Estimates, from a fitted model

# ML-estimated Debye temperature [K]; ML-estimated room-temperature thermal conductivity [W m⁻¹ K⁻¹]; ML-estimated volume per atom [Å³]; ML-estimated energy of formation [eV/atom]
W2V: 369, 108, 15.23, -0.04
KCo2Te2: 177, 1.97, 24.0, -0.41
Co2O2Te: 320, 13.4, 13.64, -0.95
HgSn3Cs2O8: 266, 1.88, 17.44, -1.75
Ni2MnV: 442, 32.5, 12.05, -0.16
Tb3Sb5O12: 304, 2.13, 16.29, -2.43
Ag2Ni2Y2Ge3: 321, 19.7, 17.39, -0.59
Eu2Ir2S7: 265, 4.34, 19.40, -1.23
K0.95Ni1.86S0.06Se1.94: 207, 2.49, 20.5, -0.63
ScB2Ag: 535, 40.9, 11.98, -0.53
Yb3Cu9S19H19Br8: 214, 1.39, 17.30, -0.61
cobalt monocarbide: 633, 14.6, 8.18, 0.11
Ni0.58Co0.42S2: 431, 4.78, 15.15, -0.46
HfAlS [P4/nmm]: 361, 18.2, 17.73, -1.18
BaAu0.95Ag0.05P [P6_3/mmc]: 240, 1.87, 25.3, -0.93
TbLi3Sb2: 301, 2.30, 21.2, -0.89
OGa2Au4: 145, 14.4, 16.73, -0.32
Sr2MnMg2P2O2: 353, 2.54, 17.52, -1.91
Nb3W: 286, 70, 17.37, -0.04
Ni2Mn2.94Ca0.06As2O2 [I4/mmm]: 309, 3.22, 12.96, -0.89
PrBAu3: 198, 19.9, 17.74, -0.51
Mg2.4Be0.6Bi2: 183, 2.06, 26.4, -0.24
BO2: 374, 11.0, 12.29, -1.97
Sr0.97Ca0.03H4N2: 349, 3.62, 11.64, -0.56